Ag12Ir2PdPt2WAu18 (space group P-1); ML-r²SCAN; shear modulus: 34 GPa
Ca<sub>2</sub>Au<sub>2</sub>Ga<sub>3</sub> (space group Ia-3d, No. 230); ML-r²SCAN; shear modulus: 37 GPa
Li2Ta2Sb2O11 (space group Cmcm); ML-r²SCAN; shear modulus: 91 GPa
Hf<sub>9</sub>Fe<sub>3</sub>O<sub>14</sub> (space group C2, No. 5); ML-r²SCAN; shear modulus: 89 GPa
BiScGe<sub>2</sub>O<sub>7</sub> (space group C2/m, No. 12); ML-r²SCAN+U; shear modulus: 51 GPa
HgGa2GeAs4 (space group Pmn21); ML-r²SCAN; shear modulus: 38 GPa
Cs<sub>6</sub>SeI<sub>4</sub> (space group P4/mnc, No. 128); ML-r²SCAN+rVV10; shear modulus: 5 GPa
In15GaBi4 (space group P4/mmm); ML-r²SCAN+rVV10; shear modulus: 6 GPa
Fe3SnHg2As2Se4 (space group I-4); ML-r²SCAN+rVV10; shear modulus: 16 GPa
TaRh<sub>2</sub>Cu (space group Fm-3m, No. 225); ML-r²SCAN; shear modulus: 80 GPa
Sc<sub>2</sub>Pt<sub>4</sub>InGe<sub>3</sub> (space group P-4m2, No. 115); ML-r²SCAN; shear modulus: 25 GPa
MgCrAs (space group P4/mmm, No. 123); ML-r²SCAN; shear modulus: 38 GPa